Approximate values from a learned model.

C2H12Br4HgN6 in No. 15
functional: ML-r2SCAN+rVV10
bulk modulus: 16.7 GPa

rhombohedral NaInSe2(10-14) deposited on monoclinic titanium trisulfide (10-1), fit 2
functional: ML-r2SCAN+rVV10
remark: this method failed a lab check
ideal work of separation: 0.34 J m-2

CaZnPt3F16(0001) in No. 193
functional: ML-r²SCAN
ionization potential: 8.45 eV

Ir(001) on LiCl(110) (rock salt structure)
functional: ML-r2SCAN+rVV10 with HSE06 band edges
n-type Schottky barrier height: 4.06 eV

GaSbTe(100) in No. 55
functional: ML-r²SCAN
surface energy per unit area: 0.10 J m-2

RbZnAuSe2 in No. 67, H_i center, in the growth environment that most promotes this defect
functional: ML-r2SCAN+rVV10 with HSE06 band edges
remark: further charges may be stable
formation energy ΔE_f with the Fermi level at the center of the bandgap: 1.96 eV

CuH18C11N4O8 in I-42m, neutral O vacancy, O-rich
functional: ML-r²SCAN
energy of formation: 3.07 eV

niobium nitride (100) contact to ML α-In2Se3 (tetrahedral indium down)
functional: ML-r2SCAN+rVV10 with HSE06 band edges
remark: this method failed a lab check
n-type Schottky barrier height: 0.00 eV